{"formula": "Sr3Zr3As4P2O24", "sg": "P321", "case": "at 300 K", "xc": "ML-r2SCAN meta-GGA", "isotopically pure lattice thermal conductivity [W/(m K)]": 0.9}
{"formula": "HgMg₅O₆", "sg": "C2/m, #12", "case": "at 300 K", "xc": "ML-r2SCAN meta-GGA", "isotopically pure lattice thermal conductivity [W/(m K)]": 6}
{"formula": "Ca₂OSe", "sg": "I4̄2d, #122", "case": "at 300 K", "xc": "ML-r2SCAN meta-GGA", "isotopically pure lattice thermal conductivity [W/(m K)]": 5}
{"formula": "Al₂InN₃", "sg": "Cmc2₁, #36", "xc": "ML-r2SCAN meta-GGA", "mean lattice thermal conductivity with one isotope of each element at 300 K by the Boltzmann equation in r2SCAN [W/(m K)]": 62}
{"formula": "STe", "sg": "P1, #1", "xc": "ML-r2SCAN+rVV10", "mean lattice thermal conductivity with one isotope of each element at 300 K by the Boltzmann equation in r2SCAN [W/(m K)]": 1.4}
{"formula": "AcCd₃O₉TaTe", "sg": "P2/c, #13", "case": "at 300 K", "xc": "ML-r2SCAN meta-GGA", "isotopically pure lattice thermal conductivity [W/(m K)]": 1.6}
{"formula": "C₁₁H₇N", "sg": "P2₁, #4", "case": "at 300 K", "xc": "ML-r2SCAN meta-GGA", "isotopically pure lattice thermal conductivity [W/(m K)]": 1.7}
{"formula": "Ag3GaP7", "sg": "P21/m", "case": "at 300 K", "xc": "ML-r2SCAN meta-GGA", "isotopically pure lattice thermal conductivity [W/(m K)]": 2.2}
{"formula": "KLa9Zn3Bi4S23", "sg": "F-43m", "case": "at 300 K", "xc": "ML-r2SCAN meta-GGA", "isotopically pure lattice thermal conductivity [W/(m K)]": 0.9}
{"formula": "Gd₃O₈Re", "sg": "P2₁/c, #14", "case": "at 300 K", "xc": "ML-r2SCAN+U", "isotopically pure lattice thermal conductivity [W/(m K)]": 2.5}
{"formula": "BiLi₄S₈Y₃", "sg": "R3̄m, #166", "case": "temperature: 300", "xc": "ML-r2SCAN meta-GGA", "mean lattice thermal conductivity with one isotope of each element at 300 K by the Boltzmann equation in r2SCAN [W/(m K)]": 1.5}
{"formula": "GeO₈Ti₃", "sg": "C222, #21", "case": "temperature: 300", "xc": "ML-r2SCAN meta-GGA", "mean lattice thermal conductivity with one isotope of each element at 300 K by the Boltzmann equation in r2SCAN [W/(m K)]": 11}